According to ML-DFT-HSE06, Bi3IrO7 [Cm] has an estimated band gap of 0.48 eV. According to ML-DFT-HSE06, a Nd-for-Na substitution in tetragonal sodium borohydride (NaBH4) [P42/nmc, tetragonal] (remark: further charges may be stable; 4f levels left out) has a (+/0) CTL above the VBM of 6.21 eV. At the ML-r²SCAN with HSE06 band edges level, the Ag3Sn/AlGaSb2(001) interface (remark: this method failed a lab check) shows an electron barrier height of 0.52 eV. At the ML-DFT-r2SCAN level, amorphous Si0.36Ta0.26Al0.24Sc0.14O1.94 (remark: a learned potential made the glass) shows an estimated electronic band gap taking tail states into account of 3.94 eV. At the ML-HSE06 + SOC level, the junction between AlAs0.125Sb0.875 and In0.75Al0.25As0.75Sb0.25, strained to InP (001) (remark: this method failed a lab check) shows an electron barrier from AlAs0.125Sb0.875 into In0.75Al0.25As0.75Sb0.25 of -0.67 eV. According to ML-DFT-r2SCAN, tetragonal CsGaF3 [P4/nmm, tetragonal] has a r2SCAN electronic dielectric constant of 2.54. At the ML-r²SCAN+rVV10 with HSE06 band edges level, the rubidium fluoride (100) (Fm-3m)/aluminum carbide (0001) (R-3m) interface shows a hole barrier from RbF into Al4C3 of -5.37 eV. According to ML-HSE06 + SOC, the junction between In0.625Ga0.375As0.375P0.625 and Al0.375Ga0.625As, strained to GaAs (001) (remark: this method failed a lab check) has an electron barrier from In0.625Ga0.375As0.375P0.625 into Al0.375Ga0.625As of 0.48 eV. At the ML model of a dielectric-dependent hybrid + SOC level, the junction between KTa0.75Nb0.25O3 and LaAl0.75Y0.25O3, strained to GdScO3 (001) (remark: this method failed a lab check) shows a hole barrier from KTa0.75Nb0.25O3 into LaAl0.75Y0.25O3 of -0.07 eV. According to an ML model of the study of adsorption in HSE06+D4 (starting from r²SCAN's structures), the (010) surface plane of orthorhombic Cu3Ni3B4Ir3Rh3 [Immm, orthorhombic] has an energy of adsorption of CO from the D4-corrected HSE06 hybrid functional of -2.25 eV. According to ML-DFT-HSE06, orthorhombic sodium tetrabromogallate (NaGaBr4) [Pnma, orthorhombic] has an estimated band gap of 4.70 eV. At the ML-DFT-r2SCAN level, tetragonal ThRhPt [P4/mmm, tetragonal] shows an incompressibility of 163 GPa.